Estimates, from a fitted model

# ML-estimated θ_D [kelvins]; ML-estimated melting point [K]
O₆Rb₃SbZn₂ 301 1394
Fe₈Sr₆Te₁₅ 178 1316
TaTiGaC 479 2288
Al₂CdMn₂O₁₁Pd₃ 488 1512
Al₂Ca₃Se₇Sr 247 1398
CaReSnTi 247 1680
hexagonal CeCrSi₃ (space group P6₃/mmc) 367 1621
LaP₁₂Rh₄ 512 1669